| Formula | Space group | Case | Theory | Remark | Result |
|---|---|---|---|---|---|
| interface between TiN (001) and YPO4 (100) (zircon type) | - | - | ML-r2SCAN+rVV10 with HSE06 band edges | - | n-type SBH 2.5 eV |
| MgAg2GeSe4 | Pmn2_1 | - | ML-r2SCAN, quasi-harmonic to first order | - | mean linear thermal expansion coefficient at room temperature from r2SCAN 7 ppm/°C |
| Cu2CdSnTe3S | Cm | As on S's site, in the growth that favours it most | ML-r2SCAN+rVV10 with HSE06 band edges | further charges may be stable | midgap formation energy 0.6 eV |
| Y5CsTe8 | C2/m | - | ML-r2SCAN+rVV10 | - | electron effective mass 0.6 m0 |
| Ga3IrCo2Zr3 | P-62m | - | ML-DFT (r2SCAN) | - | bulk modulus K 153 GPa |
| W2Ga3Nb18C7 | Cmmm | - | ML-DFT (r2SCAN) | - | predicted E_gap 0.0 eV |
| GaSb0.5As0.5/AlSb (substrate: GaSb(001)) | - | - | ML-HSE06 + SOC | this method failed a lab check | valence band discontinuity ΔE_v (positive if higher in GaAs0.5Sb0.5) 0.3 eV |
| SrAlO4B | Cccm | - | ML-DFT (r2SCAN) | - | bulk modulus K 85 GPa |
| Ta3Cr on amorphous ZrO2, interfacial oxygen 2 nm⁻² | - | - | ML-DFT (r2SCAN) | a learned potential made the glass | work of separation with slabs frozen at the interface geometry 3.6 J/m2 |
| AlAs/In0.6875Al0.0625Ga0.25P (substrate: In0.25Ga0.75As(001)) | - | - | ML-HSE06 + SOC | this method failed a lab check | conduction band discontinuity ΔE_c (positive if higher in In0.6875Al0.0625Ga0.25P) -0.1 eV |
| Ti8C4O3 | C2/m | (20-1)-oriented surface | an ML model of the study of adsorption in HSE06 (starting from r2SCAN's structures) | - | energy of oxygen adsorption with the Heyd–Scuseria–Ernzerhof (HSE06) functional -2.5 eV |
| orthorhombic RuB2 (110) on top of tetragonal PbTiO3 (100) | - | - | ML-r2SCAN+rVV10 with HSE06 band edges | this method failed a lab check | n-type SBH 0.5 eV |